Rb₂CdSi₃SnS₈ (#121) (temperature: 300) was studied in ML-r²SCAN+rVV10, where its mean lattice thermal conductivity with one isotope of each element at 300 K by the Boltzmann equation in r2SCAN equals 0.50 W/(m K). SrMg₃(PbO₃)₄ (#155) (evaluated at temperature T = 300 K) was studied in ML-DFT (r2SCAN), where its isotopically pure lattice thermal conductivity equals 3.3 W/(m K). Within ML-r²SCAN+rVV10, AgLa₅Se₈ (#216) (evaluated at temperature T = 300 K) is found to have an isotopically pure lattice thermal conductivity of 1.12 W/(m K). MgGa₂PbO₆ (#15) (evaluated at temperature T = 300 K) was studied in ML-DFT (r2SCAN), where its isotopically pure lattice thermal conductivity equals 7.8 W/(m K). Within ML-DFT (r2SCAN), Zn₄Si₂SnMoN₈ (#164) (temperature: 300) is found to have a mean lattice thermal conductivity with one isotope of each element at 300 K by the Boltzmann equation in r2SCAN of 19.9 W/(m K). Ba₂MgSeO₆ (#225) (evaluated at temperature T = 300 K) was studied in ML-DFT (r2SCAN), where its isotopically pure lattice thermal conductivity equals 8.9 W/(m K). SrCaSnS₄ (#62) (evaluated at temperature T = 300 K) was studied in ML-DFT (r2SCAN), where its isotopically pure lattice thermal conductivity equals 2.41 W/(m K). Within ML-DFT (r2SCAN), Na₃ZnCu₃P₆ (#4) (evaluated at temperature T = 300 K) is found to have an isotopically pure lattice thermal conductivity of 1.13 W/(m K). Ba₅PdSe₄ (#139) (evaluated at temperature T = 300 K) was studied in ML-DFT (r2SCAN), where its isotopically pure lattice thermal conductivity equals 4.2 W/(m K). KMoTe₂ (#2) was studied in ML-DFT (r2SCAN), where its mean lattice thermal conductivity with one isotope of each element at 300 K by the Boltzmann equation in r2SCAN equals 2.59 W/(m K). Within ML-r²SCAN+U, manganic sulfate (Mn₂(SO₄)₃) (#148) (evaluated at temperature T = 300 K) is found to have an isotopically pure lattice thermal conductivity of 1.52 W/(m K). Within ML-DFT (r2SCAN), SmAcBe₂O₅ (#14) is found to have a mean lattice thermal conductivity with one isotope of each element at 300 K by the Boltzmann equation in r2SCAN of 2.35 W/(m K). Cs₈TeSe₃ (#6) (evaluated at temperature T = 300 K) was studied in ML-DFT (r2SCAN), where its isotopically pure lattice thermal conductivity equals 0.38 W/(m K). Within ML-DFT (r2SCAN), Ba5Sr9Pd6O20 (Cmmm) (at 300 K) is found to have an isotopically pure lattice thermal conductivity of 2.37 W/(m K). AgMg2InSe4 (Cm) was studied in ML-DFT (r2SCAN), where its mean lattice thermal conductivity with one isotope of each element at 300 K by the Boltzmann equation in r2SCAN equals 1.30 W/(m K). Within ML-DFT (r2SCAN), K₃Ca₂F₇ (#139) (evaluated at temperature T = 300 K) is found to have an isotopically pure lattice thermal conductivity of 1.45 W/(m K).